Approximate values from a learned model for materials that may not exist:

ScPd (Pnma) | ML-r²SCAN | percentage of solar radiation absorbed by an opaque slab: 43.5 %
Rh2NbIn (P4/mmm) | ML-r²SCAN | percentage of solar radiation absorbed by an opaque slab: 39.2 %
ScZrGaAl (No. 10) | ML-r²SCAN | percentage of solar radiation absorbed by an opaque slab: 44.5 %
PdPt3Sr2 (No. 164) | ML-r²SCAN | percentage of solar radiation absorbed by an opaque slab: 42.9 %
Pd4Cu3In2 (No. 160) | ML-r²SCAN | percentage of solar radiation absorbed by an opaque slab: 30.5 %
Au2Ir6Mo (P-1) | ML-r²SCAN | percentage of solar radiation absorbed by an opaque slab: 26.4 %
NbAu3 (No. 59) | ML-r²SCAN | percentage of solar radiation absorbed by an opaque slab: 44.2 %
Ga2Co7Bi2Sb4Te2Ru7 (No. 123) | ML-r²SCAN | percentage of solar radiation absorbed by an opaque slab: 44.4 %
CaZnNiAg5Ir3 (I-4) | ML-r²SCAN | percentage of solar radiation absorbed by an opaque slab: 39.2 %
CaAg6Fe6 (Immm) | ML-r²SCAN | percentage of solar radiation absorbed by an opaque slab: 34.0 %
Mg2ZrPu3Sb6 (No. 12) | ML-r²SCAN | percentage of solar radiation absorbed by an opaque slab: 56.0 %
MnAl6Cu8Ru11 (No. 183) | ML-r²SCAN | percentage of solar radiation absorbed by an opaque slab: 35.5 %